Estimated by a model fitted to DFT

According to estimated r2SCAN+rVV10, P63/mmc WB2(0001) on Fd-3m YNi2(111) has a work of separation of 4.6 J/m².
At the estimated r2SCAN+rVV10 level, a Ti3O (0001)/HoHg (100) stack shows a work of separation of 3.3 J/m².
According to estimated r2SCAN+rVV10, a HfSi (210)/YIr2 (100) stack has a work of separation of 4.2 J/m².
According to estimated r2SCAN+rVV10, P21/c Pt5Se4(001) on Fm-3m CaTe(100) (remark: this method failed a lab check: work of separation) has a work of separation of 0.8 J/m².
According to estimated r2SCAN+rVV10, a Ni3N (0001)/V3S (110) stack has a work of separation of 3.9 J/m².
At the estimated r2SCAN+rVV10 level, a hexagonal BN (0001)/SrTiO3 (110) stack shows a work of separation of 0.3 J/m².
According to estimated r2SCAN+rVV10, P42/mnm MoO2(100) on Fm-3m Pd(100) has a work of separation of 1.6 J/m².
According to estimated r2SCAN+rVV10, a TiW (110) [bcc (110)]/PdCu3 (110) stack has a work of separation of 4.4 J/m².
According to estimated r2SCAN+rVV10, a GeSe (001)/TaRuSb (110) stack has a work of separation of 1.7 J/m².
At the estimated r2SCAN+rVV10 level, a ThTe (111)/FeBO3 (0001) stack (remark: this method failed a lab check: work of separation) shows a work of separation of 3.1 J/m².
According to estimated r2SCAN+rVV10, a CuAu (101)/PtSi (101) stack has a work of separation of 2.5 J/m².
According to estimated r2SCAN+rVV10, a Tc (0001)/Cr3C2 (001) stack has a work of separation of 5 J/m².
At the estimated r2SCAN+rVV10 level, a Cu6Sn5 (110)/FeRh (100) stack shows a work of separation of 3.2 J/m².
At the estimated r2SCAN+rVV10 level, an Ir (100)/Nd (0001) stack shows a work of separation of 4.5 J/m².
According to estimated r2SCAN+rVV10, a PtGe2 (010)/WC (10-11) stack has a work of separation of 3 J/m².
According to estimated r2SCAN+rVV10, a RuB2 (110)/ScPt (111) stack has a work of separation of 3.3 J/m².